Nb8Sn7RhO24 in P63mc; ML-r²SCAN; ΔH_f: -2.20 eV per atom
CsInSe2 in P42/m; ML-HSE06+D3; ΔH_f: -1.07 eV per atom